LaCoNiAg3 [#187], (10-10) facet by ML-r2SCAN => specific surface energy 1.11 J m⁻²